{"compound": "Ag (001) on top of La2SiO5 (−101)", "method": "ML-r2SCAN+rVV10 with HSE06 band edges", "Schottky barrier Φn [eV]": 2.81}
{"compound": "Ce(111) on BeO(11−20) (wurtzite structure)", "method": "ML-r2SCAN+rVV10 with HSE06 band edges", "Schottky barrier Φn [eV]": 4.12}
{"compound": "Co (0001) on top of baddeleyite-type HfO2 (111)", "method": "ML-r2SCAN+rVV10 with HSE06 band edges", "Schottky barrier Φn [eV]": 1.90}
{"compound": "Rh (001) on top of MgGa2O4 (001)", "method": "ML-r2SCAN+rVV10 with HSE06 band edges", "Schottky barrier Φn [eV]": 1.86}
{"compound": "Na (110) on top of YAlO3 (010)", "method": "ML-r2SCAN+rVV10 with HSE06 band edges", "Schottky barrier Φn [eV]": 3.02}
{"compound": "CuPd (110) on top of α-cristobalite-type SiO2 (111)", "method": "ML-r2SCAN+rVV10 with HSE06 band edges", "Schottky barrier Φn [eV]": 5.00}
{"compound": "V (110) on top of Sr-terminated SrZrO3 (010)", "method": "ML-r2SCAN+rVV10 with HSE06 band edges", "Schottky barrier Φn [eV]": 0.80}
{"compound": "Rh(111) on LaInO3(100) (orthorhombic perovskite structure)", "method": "ML-r2SCAN+rVV10 with HSE06 band edges", "Schottky barrier Φn [eV]": 1.84}
{"compound": "Ag (111) on top of CaTiO3 (100)", "method": "ML-r2SCAN+rVV10 with HSE06 band edges", "Schottky barrier Φn [eV]": 0.29}
{"compound": "Al (001) on top of TiO2-terminated SrTiO3 (001)", "method": "ML-r2SCAN+rVV10 with HSE06 band edges", "Schottky barrier Φn [eV]": 0.05}
{"compound": "Pd(001) on BeAl2O4(101) (olivine structure)", "method": "ML-r2SCAN+rVV10 with HSE06 band edges", "Schottky barrier Φn [eV]": 5.19}
{"compound": "Ir (111) on top of CaTiO3 (100)", "method": "ML-r2SCAN+rVV10 with HSE06 band edges", "Schottky barrier Φn [eV]": 0.51}
{"compound": "CuAu (101) on top of TiO2-terminated SrTiO3 (001)", "method": "ML-r2SCAN+rVV10 with HSE06 band edges", "Schottky barrier Φn [eV]": 0.42}
{"compound": "Al (111) on top of SnO2-terminated BaSnO3 (001)", "method": "ML-r2SCAN+rVV10 with HSE06 band edges", "Schottky barrier Φn [eV]": -0.53}
{"compound": "Co (0001) on top of Cu2O (111)", "method": "ML-r2SCAN+rVV10 with HSE06 band edges", "Schottky barrier Φn [eV]": 0.94}
{"compound": "Ga(010) on Al2SiO5(001) (andalusite structure)", "method": "ML-r2SCAN+rVV10 with HSE06 band edges", "Schottky barrier Φn [eV]": 3.34}